Estimates for ideal, clean interfaces

| Compound | Method | Remark | Interfacial work of separation [J/m^2] |
|---|---|---|---|
| hexagonal Ti (0001)/hexagonal ZnS (10-10) | ML-predicted r²SCAN+rVV10 | this method failed a lab check: work of separation | 2.26 |
| bcc W (100)/tetragonal Cu2HgGeS4 (103) | ML-predicted r²SCAN+rVV10 | this method failed a lab check: work of separation | 3.16 |
| I-42d CuGaSe2(101) on I-42d ZnCN2(110) | ML-predicted r²SCAN+rVV10 | - | 1.09 |
| bcc Cr (100)/rhombohedral PdCoO2 (01-15) | ML-predicted r²SCAN+rVV10 | - | 4.03 |
| cubic Ta3Al2C (110)/cubic CsPbF3 (110) | ML-predicted r²SCAN+rVV10 | this method failed a lab check: work of separation | 1.72 |
| Pm-3m NiAl(110) on Pm-3m YPt3(110) | ML-predicted r²SCAN+rVV10 | - | 4.4 |
| tetragonal YB4 (001)/hexagonal Zn (0001) | ML-predicted r²SCAN+rVV10 | - | 2.17 |
| C49-type HfSi2 (101) covered by Y (0001) | ML-predicted r²SCAN+rVV10 | this method has passed no lab check, and failed one on pairs that react | 2.93 |